In₀.₅₅W₀.₀₈Sb₀.₃Te₀.₀₇ glass; ML-r²SCAN (remark: a learned potential made the glass); dielectric constant κ (static) 30.5
In₀.₃₄Sn₀.₂₉Al₀.₁₉Zn₀.₁₈O₁.₅₅₅ glass; ML-r²SCAN (remark: a learned potential made the glass); dielectric constant κ (static) 14.1
amorphous Ge63Al28Zr9 oxynitride with 22% N; ML-r²SCAN (remark: a learned potential made the glass); dielectric constant κ (static) 10.1
Al₀.₁₇Si₀.₁₄As₀.₀₃Te₀.₆₆ glass; ML-r²SCAN (remark: a learned potential made the glass); dielectric constant κ (static) 13.2
amorphous Y50B26Hf24 oxynitride with 27% N; ML-r²SCAN (remark: a learned potential made the glass); dielectric constant κ (static) 17.3
SiAlYOxNy glass (Si:Al:Y = 54:26:20, O:N = 90:10); ML-r²SCAN (remark: a learned potential made the glass); dielectric constant κ (static) 8.1
Ge₀.₁₃Te₀.₅₆S₀.₃₁ glass; ML-r²SCAN (remark: a learned potential made the glass); dielectric constant κ (static) 20.8
amorphous Sc42Zr41Hf17 oxide; ML-r²SCAN (remark: a learned potential made the glass); dielectric constant κ (static) 22.1
Ta₀.₆₈Si₀.₁₉Sr₀.₁Sc₀.₀₃O₂.₂₂₅ glass; ML-r²SCAN (remark: a learned potential made the glass); dielectric constant κ (static) 14.2
amorphous Sb22Ge28Se27S23; ML-r²SCAN (remark: a learned potential made the glass); dielectric constant κ (static) 19.3
amorphous Zr66Al19P15 oxide; ML-r²SCAN (remark: a learned potential made the glass); dielectric constant κ (static) 16.4
amorphous Si34N36H23B7 at 2.658 g/cm³; ML-r²SCAN (remark: a learned potential made the glass); dielectric constant κ (static) 8.6